Estimated by a model fitted to DFT

ML-estimated r2SCAN+rVV10 gives the Fm-3m Pt(100)/Cmcm BaZnOS(010) interface (remark: this method failed a lab check: work of separation) a work of separation of 1.78 J/m².
ML-estimated r2SCAN+rVV10 gives P-3m1 HfS2(0001) on Pna21 ZnCl2(100) a work of separation of 0.32 J/m².
ML-estimated r2SCAN+rVV10 predicts that the Ce(001)/Hf-ended HfB2(0001) (aluminium diboride structure) interface (remark: this method has passed no lab check, and failed one on pairs that react) has a work of separation of 2.95 J/m².
ML-estimated r2SCAN+rVV10 predicts that the C2/c Cu6Sn5(001)/Pm-3m Cu3Au(110) interface has a work of separation of 2.69 J/m².
ML-estimated r2SCAN+rVV10 predicts that the Pm-3m RuAl(100)/Pm-3m TbMg(100) interface has a work of separation of 4.31 J/m².
ML-estimated r2SCAN+rVV10 predicts that Cmcm TaB(001) on P63/mmc Co(0001) has a work of separation of 4.3 J/m².
ML-estimated r2SCAN+rVV10 gives the Pm-3m CoAl(110)/P21/m Bi2In4S9(100) interface (remark: this method failed a lab check: work of separation) a work of separation of 1.25 J/m².
ML-estimated r2SCAN+rVV10 gives the P6/mmm CoSn(10-10)/P63/mmc Ta2AlC(0001) interface a work of separation of 4.59 J/m².
ML-estimated r2SCAN+rVV10 gives the Pnma ZrGe(001)/Cmcm ZrTe5(010) interface a work of separation of 1.04 J/m².
ML-estimated r2SCAN+rVV10 gives the Pm-3m LaPd3(111)/Cm InGa3N4(010) [wurtzite (11-20)] interface (remark: this method failed a lab check: work of separation) a work of separation of 2.09 J/m².
ML-estimated r2SCAN+rVV10 gives the P3121 IrGe4(0001)/Pm-3m HoTl(111) interface a work of separation of 2.62 J/m².
ML-estimated r2SCAN+rVV10 gives the Fd-3m HfW2(111)/P42/mnm RuO2(110) interface a work of separation of 5.04 J/m².